A fitted model's guesses for known or invented materials (not simulated directly)

## Bi (space group R-3m), dilute Mn solute
ML-r²SCAN+rVV10 results
solution energy relative to the elemental solute: 1.04 eV

## WSe2(0001) deposited on PrB6(111)
ML-r²SCAN+rVV10 results
remark: this method failed a lab check
work of interfacial separation: 0.46 J m⁻²